Surrogate-model predictions

Within ML-hybrid DFT (HSE06), oxygen-site phosphorus neighboring an oxygen vacancy defect in baddeleyite-type HfO2 (remark: shallow levels aren't counted) is found to have a (+3/+1) thermodynamic transition level above the valence band edge of 2.04 eV.